To the reader: each result here is what a machine-learned model estimates the named functional would give, not a calculation or measurement. Some random noise has been added.

Within estimated r2SCAN, the best-site segregation energy (interface minus semiconductor interior) for the H_i defect at an interface site in the ZrOs/Si (001) stack (remark: an idealized interface) comes to about -0.83 eV.
According to estimated r2SCAN, the segregation energy (final minus initial energy as the dopant leaves the semiconductor interior for the best interface site) for a single aluminum interstitial at the plane of contact between Nb3Ga (relaxed from COD 1522559) and Si (111) (remark: an idealized interface) equals -2.4 eV.
Evaluating the binding energy (positive if they attract) (between neutral defects) for H on O's site next to Te on O's site in cubic Y2O3 (Ia-3) with estimated HSE06 gives 1.05 eV.
Result for the interface between In (101) and YF3 (010) (β-YF3 type) containing sulfur at a dose of 7.2e14 cm^-2 (remark: this method failed a lab check: a work of adhesion's change between two substrates), estimated r²SCAN+rVV10 level, relaxed adhesion energy (work per area to split the interface, minimized over which surface keeps the impurity): 0.1 J/m².
Based on estimated r2SCAN, the segregation energy (negative when the best interface site is more stable than a site inside the semiconductor) for the Al_Si substitutional defect placed at the TiCu2Al-on-Si (111) interface (remark: an idealized interface) is estimated at -1.8 eV.
Within the estimated r2SCAN approximation, the interfacial segregation energy (energy at the preferred interface site, taking the semiconductor interior as zero) for a substitutional nitrogen atom sitting between the AlLaO3 film and the Ge (001) surface (remark: an idealized interface; a learned potential made the glass) takes the value -1.27 eV.
The minimum segregation energy (interface minus semiconductor interior, at the most favourable site) obtained with estimated r2SCAN for the magnesium-on-Si substitution in the interfacial region of TiRh3/Si (001) (remark: an idealized interface) is -3.91 eV.
We report the estimated r2SCAN interface segregation energy (lowest-energy interface site minus semiconductor bulk site) for the As_Ge substitutional defect in the interfacial region of Ag/Ge (110) (remark: an idealized interface) as -1.21 eV.
Estimated energy of segregation (dopant at the optimal interface site minus dopant in the semiconductor) for an interface between TaRh3 and Si (110) containing an extra oxygen atom between lattice sites (remark: an idealized interface) (estimated r2SCAN): -0.3 eV.
With exchange and correlation described by estimated r²SCAN+rVV10, the relaxed work of adhesion for an interface holding 3.7e14 carbon atoms per square centimetre between Co (0001) and ZrO2 (001) (baddeleyite structure) (remark: this method failed a lab check: a work of adhesion's change between two substrates) is 1.4 J/m².
Checked the estimated HSE06 binding energy (positive if they attract) (between neutral defects) for the In$_\text{W}$–Cu$_\text{i}$ center in 2H-WSe$_{2}$ and got 1.34 eV.
The estimated HSE06 prediction for the binding energy of the complex (energy released on pairing) for neutral pair from neutral constituents of a C dopant on a Sb site adjacent to a Ge dopant on a Ga site in GaSb is 0.74 eV.
Estimated r2SCAN interfacial dopant segregation energy for arsenic occupying one Si site at the interface of Si (110) with an overlayer of Ru (remark: an idealized interface): about -0.66 eV.
This section concerns a manganese–hafnium defect pair (Mn_Mo–Hf_i) in 2H-MoS2, whose binding energy (positive if they attract) (between neutral defects) in estimated HSE06 is about 1.2 eV.
Estimated HSE06 puts the E_b (positive if bound) for neutral defects for Se on F's site next to Ti on Ca's site in CaF2 (Fm-3m) at 6.38 eV.
